Estimated by a model fitted to DFT

P21/c MoO2(100) on Ibam SiSe2(100) | estimated r2SCAN+rVV10 (remark: this method failed a lab check: work of separation) | work of separation: 0.4 J/m2
Fm-3m YB12(111) on P63/mmc Ti2GaN(0001) | estimated r2SCAN+rVV10 | work of separation: 8.6 J/m2
I-42m NiSi3P4(100) on I41/a CaMoO4(001) | estimated r2SCAN+rVV10 | work of separation: 0.5 J/m2
platinum (111) [Fm-3m]/lead (110) [Fm-3m] junction | estimated r2SCAN+rVV10 | work of separation: 2.7 J/m2
cobalt disilicide (110) [Fm-3m]/zinc oxide (11-20) [P6_3mc] junction | estimated r2SCAN+rVV10 (remark: this method failed a lab check: work of separation) | work of separation: 2 J/m2
gallium nitride (110) [F-43m]/SrCaSi (100) [Pnma] junction | estimated r2SCAN+rVV10 | work of separation: 1.7 J/m2
Cmcm ScSi(001) on Fm-3m Cu(100) | estimated r2SCAN+rVV10 | work of separation: 2.8 J/m2
tantalum (110)/Li-terminated γ-LiAlO2-structured lithium aluminate (101) stack | estimated r2SCAN+rVV10 (remark: this method failed a lab check: a work of adhesion's change between two substrates) | work of separation: 1.2 J/m2